Q: What does ML-r²SCAN with HSE06's shift give for melt-quenched amorphous Se-P-Te (32 at.% P and 25 at.% Te, balance Se) (remark: a learned potential made the glass; this method failed a lab check)?
A: The estimated optical band gap Eg from the Tauc plot is 1.09 eV.

Task: estimate the ML-r²SCAN with HSE06's shift result for amorphous Te69Al31 oxynitride with 61% N (remark: a learned potential made the glass; this method failed a lab check).
Answer: estimated optical band gap Eg from the Tauc plot 2.52 eV

Q: What does ML-r²SCAN with HSE06's shift give for melt-quenched amorphous Se-Sb-Ge (36 at.% Sb and 7 at.% Ge, balance Se) (remark: a learned potential made the glass; this method failed a lab check)?
A: The estimated optical band gap Eg from the Tauc plot is 1.27 eV.

Task: estimate the ML-r²SCAN with HSE06's shift result for melt-quenched amorphous Te-Se-As (19 at.% Se and 13 at.% As, balance Te) (remark: a learned potential made the glass; this method failed a lab check).
Answer: estimated optical band gap Eg from the Tauc plot 0.62 eV

Task: estimate the ML-r²SCAN with HSE06's shift result for amorphous Zn23Si9S68 (remark: a learned potential made the glass; this method failed a lab check).
Answer: estimated optical band gap Eg from the Tauc plot 2.70 eV

Q: What does ML-r²SCAN with HSE06's shift give for melt-quenched amorphous (Si0.88Te0.12)O2 (remark: a learned potential made the glass; this method failed a lab check)?
A: The estimated optical band gap Eg from the Tauc plot is 4.98 eV.

Q: What does ML-r²SCAN with HSE06's shift give for amorphous As35Ge19S36Te10 (remark: a learned potential made the glass; this method failed a lab check)?
A: The estimated optical band gap Eg from the Tauc plot is 1.25 eV.

Task: estimate the ML-r²SCAN with HSE06's shift result for melt-quenched amorphous tantalum tellurium silicon oxide (Ta0.69Te0.26Si0.05O2.345) (remark: a learned potential made the glass; this method failed a lab check).
Answer: estimated optical band gap Eg from the Tauc plot 4.28 eV

Q: What does ML-r²SCAN with HSE06's shift give for melt-quenched amorphous Hf13.6Al10.6W9.9O52.1N13.8 (remark: a learned potential made the glass; this method failed a lab check)?
A: The estimated optical band gap Eg from the Tauc plot is 3.57 eV.

Q: What does ML-r²SCAN with HSE06's shift give for amorphous SiO2-Bi2O3-ZrO2 (molar ratio 74.3:19.8:6) (remark: a learned potential made the glass; this method failed a lab check)?
A: The estimated optical band gap Eg from the Tauc plot is 4.46 eV.

Q: What does ML-r²SCAN with HSE06's shift give for melt-quenched amorphous Y28.7Si9.4La2.9O44.9N14.2 (remark: a learned potential made the glass; this method failed a lab check)?
A: The estimated optical band gap Eg from the Tauc plot is 3.96 eV.

Q: What does ML-r²SCAN with HSE06's shift give for amorphous Ag43In28S29 (remark: a learned potential made the glass; this method failed a lab check)?
A: The estimated optical band gap Eg from the Tauc plot is 1.03 eV.